At the ML-DD-r2SCANH with spin-orbit coupling level, PbIn16Se7Y16 (Cmm2) shows an estimated band-gap energy of 0.4 eV. According to ML-HSE, CaNi7Pt56 (Fm-3m) has an estimated band-gap energy of 0.0 eV. At the ML-HSE level, SnPtSe4 (C2/m) shows an estimated band-gap energy of 1.0 eV. At the ML-HSE level, Cs4OsO4 (C2/m) shows an estimated band-gap energy of 2.0 eV. According to ML-HSE, C18H22N4O6 (P-1) has an estimated band-gap energy of 3.6 eV. At the ML-GW (G₀W₀@HSE06) level, Mn2Ir3Se6O4 (R3c) shows an estimated band-gap energy of 0.8 eV. According to ML-HSE, FrCsKCrH6 (Fm-3m) has an estimated band-gap energy of 4.5 eV. According to ML-HSE, Cs2Sr(SeO3)2 (R-3m) has an estimated band-gap energy of 5.9 eV. According to ML-HSE, SrMg14ZnO16 (P4/mmm) has an estimated band-gap energy of 4.9 eV. According to ML-HSE, Mg3Zn12AlOF31 (Cm) has an estimated band-gap energy of 4.9 eV. According to ML-HSE, BeSiP2 (Pna21) has an estimated band-gap energy of 2.0 eV. According to ML-HSE, Li6Cd2FeF12 (P42/mcm) has an estimated band-gap energy of 3.0 eV. According to ML-DD-RSH-CAM with spin-orbit coupling, Ba10Zn6Ge8Sb7P9 (C2) has an estimated band-gap energy of 0.7 eV. According to ML-GW (G₀W₀@r2SCAN), Ta9Nb3Ga3BiO36 (R3m) has an estimated band-gap energy of 4.6 eV. According to ML-HSE, Mo3O2 (R-3c) has an estimated band-gap energy of 0.0 eV. According to ML-HSE, Sr2NbF8 (Cm) has an estimated band-gap energy of 2.6 eV.